Estimates, from a fitted model

For each compound: ML-estimated Debye temperature [K]; ML-estimated formation enthalpy [eV/atom]; ML-estimated mean atomic volume [Å³]; ML-estimated thermal conductivity [W/m·K]; ML-estimated shear modulus [GPa]
Ca₀.₆₅Sr₀.₃₅Pd₃P, 231, -0.85, 17.05, 15.5, 42.9
Mo₅P₀.₃₃Al₂.₆₇, 447, -0.27, 14.88, 12.9, 105
Be2 Ge2 Nd1, 384, -0.50, 16.28, 18.2, 50
CaH2C6SeN4 [Pbcm], 268, -0.02, 14.16, 2.47, 10.4
Zr₀.₉₅Hf₀.₀₅As₁.₄Se₀.₅, 352, -1.12, 19.52, 3.52, 62
Bi1 La1 Ru1, 193, -0.59, 25.1, 1.57, 34.1
Cr2 O1 Ti4, 458, -0.86, 13.63, 4.44, 80
Sb2 Sm1 Zn2, 225, -0.58, 25.0, 10.7, 26.1
Ag3Se11, 166, -0.01, 25.2, 0.57, 11.4
Eu2 Mo1 Se4, 204, -1.48, 25.9, 1.39, 24.0
Pt2 Y3, 176, -1.04, 23.8, 3.78, 22.1
Ga1 La1 O1 Zn1, 309, -1.72, 18.16, 10.3, 41.1
Na2.76Ag0.24ScSi2O7, 547, -2.94, 12.61, 2.20, 44.3
Al2V3Sb3I12O12, 172, -1.40, 26.7, 1.35, 12.4
Li₀.₃Zr₀.₈₅Sn₀.₁₅S₂, 307, -1.65, 20.8, 1.20, 30.6
As1 Ba1 S4 Sb1, 201, -0.89, 26.8, 0.80, 13.5
Bi15 Ho6 Zn1, 145, -0.55, 28.9, 11.4, 20.3
Mo₄Al₁₅.₃₁S₅.₆₉, 409, -0.54, 16.25, 5.00, 61
Fe1 Ga5 Y1, 374, -0.39, 17.29, 24.0, 56
P2 Sr2 Zn1, 314, -1.04, 25.5, 2.09, 31.0
La1 P2 Rh2, 356, -1.16, 16.86, 12.1, 72
Ga4PbO8 [C2/m], 447, -1.93, 11.65, 6.9, 65
Cl9 Co2 Sr1, 192, -1.33, 25.1, 1.00, 8.6
Cr1 Hf4 Si3, 363, -0.77, 16.87, 8.8, 101